Estimated by a model fitted to DFT

ML-predicted HSE06 run on In0.5Ga0.5As, with In and Ga in alternate (001) planes (the real alloy is mostly random), complex of iron at a gallium site and a Ti_In substitution (remark: shallow levels aren't counted) finished: energy of the +1/0 transition above the valence band top = 0.1 eV
surrogate HSE06 run on m-ZrO2, interstitial C next to interstitial Ni (remark: shallow levels aren't counted) finished: -1/-2 level, VBM-referenced = 3.66 eV
surrogate HSE06 run on beta-Si3N4, one Ta atom in place of a host Si atom immediately neighbouring the Ta_Si substitutional defect (remark: shallow levels aren't counted) finished: transition level above valence band (-1/-2) = 5.06 eV
estimated HSE06 run on Hf0.5Zr0.5O2 in hafnia's polar orthorhombic form, with Hf and Zr in alternate (001) planes, Mg_Zr-O_i complex (remark: shallow levels aren't counted) finished: ε(-2/-4) referenced to the valence band edge = 2.62 eV
ML-estimated HSE06 run on α-Al2O3 (R-3c), I occupying one O site and Te on the O sublattice side by side (remark: shallow levels aren't counted) finished: transition level above valence band (+5/+4) = 0.27 eV
estimated HSE06 run on wurtzite AlN (P63mc), Nb_Al-Ti_Al pair (remark: shallow levels aren't counted) finished: thermodynamic 0/-1 level above the valence band = 4.74 eV
ML-predicted HSE06 run on rock-salt MgO, vacancy of Mg next to a vacancy of Mg (remark: shallow levels aren't counted) finished: thermodynamic charge transition level (-1/-2) from the valence band = 1.35 eV
ML-predicted HSE06 run on cubic BN, first-neighbour pair formed by In occupying one B site and F at a site normally held by N (remark: shallow levels aren't counted) finished: ε(+1/0) above the valence band maximum = 3.38 eV
ML-estimated HSE06 run on SiGe, ordered as zinc blende (the real alloy is random), Sn on Ge's site next to a vacancy of Ge (remark: shallow levels aren't counted) finished: 0/-1 level relative to the VBM = 0.54 eV
estimated HSE06 run on monoclinic HfO2, Nb on Hf's site next to Ti on Hf's site (remark: shallow levels aren't counted) finished: transition level for 0/-1 relative to the VBM = 4 eV
ML-estimated HSE06 run on hexagonal La2O3, one C atom in place of a host La atom paired with a single Be interstitial at nearest-neighbour distance (remark: shallow levels aren't counted) finished: -1/-3 charge-state transition energy above the VBM = 3.91 eV
ML-estimated HSE run on carbon (#227), substitutional vanadium impurity complexed with a substitutional Ge impurity (remark: shallow levels aren't counted) finished: acceptor ionization energy (−1/0) = 3.91 eV
ML-predicted HSE06 run on rhombohedral LaAlO3, Si substituting for Al directly beside Sc on the Al sublattice (remark: shallow levels aren't counted) finished: transition level for +2/+1 relative to the VBM = 0.07 eV
surrogate HSE06 run on zincite (ZnO), nearest-neighbour configuration of the O interstitial and the Ca-on-Zn substitution (remark: shallow levels aren't counted) finished: ε(+1/0) above the valence band maximum = 0.61 eV
ML-estimated HSE06 run on rutile GeO2, interstitial Cu next to interstitial Li (remark: shallow levels aren't counted) finished: ε(+3/+2) above the valence band maximum = 1.38 eV
surrogate HSE06 run on bixbyite In2O3, Hf_In-S_O pair (remark: shallow levels aren't counted) finished: energy of the +5/+3 transition above the valence band top = 0.54 eV
ML-predicted HSE06 run on HfSiO4 (I41/amd), Sn_Si substitution paired with a cobalt interstitial (remark: shallow levels aren't counted) finished: thermodynamic +1/-1 level above the valence band = 5.05 eV
surrogate HSE06 run on hexagonal GaN, K substituting for Ga next to Zn in place of one Ga atom (remark: shallow levels aren't counted) finished: ε(-1/-2) referenced to the valence band edge = 1.54 eV
ML-predicted HSE06 run on B3 AlAs, vacancy of Al next to interstitial N (remark: shallow levels aren't counted) finished: -1/-2 level, VBM-referenced = 1.23 eV